Surrogate-model predictions

{"compound": "VNi3(001)/Cs(110) interface", "method": "ML-estimated r²SCAN+rVV10", "ideal work of separation [J/m²]": 1.1}
{"compound": "P4/mmm TiAlN2(001) [rock salt (100)] on Pm-3m ScPt(111)", "method": "ML-estimated r²SCAN+rVV10", "ideal work of separation [J/m²]": 2.2}
{"compound": "Sn(101)/CrO2(100) interface", "method": "ML-estimated r²SCAN+rVV10", "ideal work of separation [J/m²]": 1.2}
{"compound": "V(110) on PdCoO2(01−12) (delafossite structure)", "method": "ML-estimated r²SCAN+rVV10", "remark": "this method has passed no lab check, and failed one on pairs that react", "ideal work of separation [J/m²]": 4.3}
{"compound": "YF3(101)/NaTmS2(0001) interface", "method": "ML-estimated r²SCAN+rVV10", "ideal work of separation [J/m²]": 0.6}
{"compound": "Re(10-11)/Cu2HgGeS4(103) interface", "method": "ML-estimated r²SCAN+rVV10", "remark": "this method failed a lab check: work of separation", "ideal work of separation [J/m²]": 3}
{"compound": "YPt3(110)/ScRh3(100) interface", "method": "ML-estimated r²SCAN+rVV10", "ideal work of separation [J/m²]": 4.4}
{"compound": "TiAlN2(110) [rock salt (100)]/XeF2(101) interface", "method": "ML-estimated r²SCAN+rVV10", "remark": "this method failed a lab check: work of separation", "ideal work of separation [J/m²]": 3.9}
{"compound": "Ti2GaC(10-10)/α-W(110) interface", "method": "ML-estimated r²SCAN+rVV10", "ideal work of separation [J/m²]": 3.3}
{"compound": "P63/mmc Na3P(0001) on F-43m BN(111)B", "method": "ML-estimated r²SCAN+rVV10", "ideal work of separation [J/m²]": 2.3}
{"compound": "Mo3Ge(111)/Co2MnSi(111) interface", "method": "ML-estimated r²SCAN+rVV10", "ideal work of separation [J/m²]": 5.3}
{"compound": "Fm-3m LaS(100) on I4/mmm Ba4Sb2O(001)", "method": "ML-estimated r²SCAN+rVV10", "remark": "this method failed a lab check: work of separation", "ideal work of separation [J/m²]": 0.5}
{"compound": "Cu3Au(111) on MoB(110)", "method": "ML-estimated r²SCAN+rVV10", "remark": "this method has passed no lab check, and failed one on pairs that react", "ideal work of separation [J/m²]": 3}
{"compound": "Cu2ZnSnSe4(001)/CaHCl(001) interface", "method": "ML-estimated r²SCAN+rVV10", "ideal work of separation [J/m²]": 0.2}
{"compound": "Rh(111)/Ti(0001) interface", "method": "ML-estimated r²SCAN+rVV10", "ideal work of separation [J/m²]": 6.2}
{"compound": "InP(110)/BeTe(110) interface", "method": "ML-estimated r²SCAN+rVV10", "ideal work of separation [J/m²]": 1.5}
{"compound": "PtGe(011)/TaO2(100) interface", "method": "ML-estimated r²SCAN+rVV10", "ideal work of separation [J/m²]": 0.7}
{"compound": "SrCaGe(100)/InAs(110) interface", "method": "ML-estimated r²SCAN+rVV10", "ideal work of separation [J/m²]": 0.9}
{"compound": "Ba3SiO5(110)/GdTaO4(001) interface", "method": "ML-estimated r²SCAN+rVV10", "ideal work of separation [J/m²]": 1.9}
{"compound": "Ia-3 Y2O3(110) on P-43m Cu3VSe4(110)", "method": "ML-estimated r²SCAN+rVV10", "ideal work of separation [J/m²]": 1}
{"compound": "Pd13Te3(100)/Ag(100) interface", "method": "ML-estimated r²SCAN+rVV10", "ideal work of separation [J/m²]": 2.3}
{"compound": "Ga(100)/IrO2(101) interface", "method": "ML-estimated r²SCAN+rVV10", "ideal work of separation [J/m²]": 2.7}
{"compound": "SiC(111)A (F-43m)/MgPSe3(0001) interface", "method": "ML-estimated r²SCAN+rVV10", "ideal work of separation [J/m²]": 1.6}
{"compound": "LaMg(110)/InGaN2(010) [wurtzite (10-10)] interface", "method": "ML-estimated r²SCAN+rVV10", "remark": "this method failed a lab check: work of separation", "ideal work of separation [J/m²]": 3.1}